## Ca2Co5C4 (Fmmm)
ML-DFT (r2SCAN) results
density: 5.89 g/cm³

## Ba2CaCr2O6 (I4/mmm)
ML-r²SCAN+U shifted to the HSE06 gap results
onset of direct absorption at 10 per μm: 3.75 eV

## K3AlO3 (P21/c)
ML-hybrid DFT (HSE06) results
predicted band gap with spin-orbit coupling: 4.58 eV

## CoNi8 (I4/mmm)
ML-r²SCAN+rVV10 results
lead of parallel spins over the best other order: 61 meV per magnetic atom

## Na2CdSe2 (I4/mmm)
ML-r²SCAN + SOC results
r2SCAN gap with the coupling: 1.30 eV

## C6H2O2Cl4 (P2_1/c)
ML-DFT (r2SCAN) results
r2SCAN gap without the coupling: 3.18 eV

## MgSO4 (Cmcm), (112) surface, from the bulk band edges
ML-DFT (r2SCAN) results
electron affinity: 2.03 eV

## Ca2SrHfO6 (Fm-3m)
ML-DFT (r2SCAN) results
mean interband ε2 from 800 to 2500 nm: 6.6

## Na2CoS2 (Ibam), Ca on Na's site
ML-r²SCAN+rVV10 with HSE06 band edges results
remark: further charges may be stable
transition level below conduction band (0/-1): 0.21 eV

## TiTbRu (Cmcm)
ML-DFT (r2SCAN) results
transverse sound speed: 2.27 km/s

## CsLaYB2Pt7 (P6/mmm)
ML-DFT (r2SCAN) results
permittivity at 633 nm (ε2): 18.5

## Ho4HfTiSe10 (P21)
ML-DFT (r2SCAN) results
distance to the next conduction band: 0.00 eV

## LaRhAgSn2 (P21/m)
ML-DFT (r2SCAN) results
net moment: 0.000 μB per atom

## K2NpW3O12 (P-1)
ML-DFT (r2SCAN) results
distance to the next valence band of its spin: 0.023 eV

## La4Pd3In (R-3m)
ML-DFT (r2SCAN) results
interband ε2 (1 eV): 27.5

## In3GeSb3S (Cm)
ML-DFT (r2SCAN) results
width of hyperbolic range: 0.000 eV

## Ca(111) deposited on NiGe(111)
ML-r²SCAN+rVV10 results
spacing: 1.79 Å

## Nb6Si (R-3m)
ML-DFT (r2SCAN) results
Debye temperature: 324 K

## ThHfZrP4 (Cmc2_1)
ML-DFT (r2SCAN) results
Young's modulus: 166 GPa

## Pd2MgTe (R3m)
ML-DFT (r2SCAN) results
reflectance (633 nm): 44.7 %

## Sr2PdSn8 (R3m)
ML-DFT (r2SCAN) results
resistivity times mean free path along worst axis: 33.8 ×10⁻¹⁶ Ω m²

## CdHf(BO3)2 (R-3)
ML-DFT (r2SCAN) results
r2SCAN gap without the coupling: 4.66 eV

## La5Y5Mn6 (P321)
ML-DFT (r2SCAN) results
highest phonon frequency: 187 cm-1

## BaSrOTe (P6_3mc)
ML-r²SCAN+rVV10 shifted to the HSE06 gap results
direct absorption at 589 nm: 0.0 per μm